Values estimated by a neural network for materials that may not exist

Crystal; Symmetry; Method; Result
Ba9Mg2ZnSe12; Cc, monoclinic; ML-r²SCAN; mean vibrational frequency 112 1/cm
CaPdZn3; Cmcm, orthorhombic; ML-r²SCAN; ρλ 14.0 ×10⁻¹⁶ Ω m²